crystal, space group, system, functional, remark, result
CoGa3(100)/MgSe2(100), -, -, ML-r²SCAN+rVV10, this method failed a lab check, work of separation 1.35 J/m^2
ZnGeP2, I-42d, Sc on Zn's site, "an ML model of the study of a defect (r²SCAN, against HSE06's band edges)", further charges may be stable, defect formation energy at mid-gap under the most favorable growth conditions 2.05 eV
HgMo4S8, R3c, -, ML-evGW0, -, estimated Eg 1.30 eV
Pd(111)–monolayer MoTe2 interface, -, -, ML-r²SCAN+rVV10 with HSE06 band edges, this method failed a lab check, electron barrier height 0.87 eV
BiIn2GaS6, P21/m, Cr on Ga's site, ML-HSE06, further charges may be stable, E(0/1−) - E_VBM 1.65 eV
face-centered cubic Zr, -, Mn in dilute solid solution, ML-r²SCAN, -, solution energy relative to the elemental solute 0.31 eV
K8P9N18(01-18) surface, "R-3m, No. 166", -, ML-r²SCAN, -, vacuum work function 4.18 eV
KZr2AsN2, P-3m1, -, ML-r²SCAN, -, estimated Eg 0.00 eV
PtSn2S, "P2_1/c, No. 14", -, ML-HSE06, -, estimated Eg 0.00 eV
Hg0.375Cd0.625Se0.5625Te0.4375/Cd0.75Mg0.25Te on MgSe0.1875Te0.8125(110), -, -, ML-HSE06 with spin–orbit coupling, this method failed a lab check, Ev(first layer) - Ev(second layer) -0.02 eV
glassy Sb49Te51, -, -, ML-r²SCAN+D3, a learned potential made the glass, formation energy 0.01 eV/atom
GaAs/In0.1875Al0.8125As0.1875Sb0.8125 heterojunction grown on In0.75Al0.25As(001), -, -, ML-HSE06 with spin–orbit coupling, this method failed a lab check, Ev(first layer) - Ev(second layer) -0.07 eV
Sn2In(103) surface, "I4_1/amd, No. 141", -, ML-r²SCAN+rVV10, -, E_surf 0.54 J/m^2
Ag3In on top of Si(001), -, -, ML-r²SCAN, -, interface energy per unit area 0.88 J/m^2
ZrMn8W11, "P6/mmm, No. 191", -, ML-r²SCAN, -, modulus of rigidity (G) 109 GPa
Ba2Sc2(B2O5)(BO3)2, C2/c, "Be on B's site, in the growth that favours it most", ML-r²SCAN with HSE06 band edges, further charges may be stable, defect formation energy at mid-gap 0.41 eV
PtAl2 on GaP(001), -, -, ML-r²SCAN, -, interface energy per unit area 1.06 J/m^2
Ga2Sn2PdPt, Cccm, -, ML-r²SCAN, -, estimated Eg 0.00 eV
TbAl3N4, "Cm, No. 8", "pair of Al_Tb and Tb_Al antisite defects, charge: 0", ML-r²SCAN, -, formation energy of a close antisite pair -1.15 eV
BaTiS(TeS3)2, Ama2, -, ML-r²SCAN, -, clamped-ion permittivity ε∞ computed with the r2SCAN functional 8.0
Ca2SnO4, P-62m, -, ML-r²SCAN, -, incompressibility 126 GPa
ordered Ca2Mg0.5Hg0.5P2, "P2_1, No. 4", -, ML-r²SCAN, -, estimated Eg 1.45 eV
PAuGa, "C2/m, No. 12", -, ML-r²SCAN, -, estimated Eg 0.00 eV
LaSc0.75In0.25O3/Ba0.5Pb0.5HfO3 heterojunction grown on SrZr0.5Ti0.5O3(001), -, -, an ML model of a dielectric-dependent hybrid with spin–orbit coupling, this method failed a lab check, Ec(second layer) - Ec(first layer) -1.96 eV
SrNiSb, "P6_3/mmc, No. 194", -, ML-r²SCAN+rVV10, -, estimated Eg 0.00 eV
"crystalline TaN/a-HfSiO4 gate stack, with 4.5 O/nm² at the interface", -, -, ML-r²SCAN, a learned potential made the glass, unrelaxed work of separation 2.05 J/m^2
glassy Y0.83Zr0.11Mg0.06O0.963N0.375, -, -, ML-r²SCAN+rVV10, a learned potential made the glass, mass density 5.02 g/cc
glassy 72.6ZrO2-22.9Nb2O5-4.5La2O3 (mol%), -, -, ML-r²SCAN+rVV10, a learned potential made the glass, tensile modulus 111 GPa
Co2NbZn, "Fm-3m, No. 225", -, ML-GGA-PBEsol, -, room-temperature resistivity 18.4 uOhm cm
glassy Ge35Te15S50, -, -, ML-r²SCAN+D3, a learned potential made the glass, formation energy -0.19 eV/atom
La3RhGa, "C2/m, No. 12", -, ML-r²SCAN, -, room-temperature resistivity 189 uOhm cm
In2As2HBr, "P3m1, No. 156", -, ML-HSE06+D3, -, estimated Eg 1.16 eV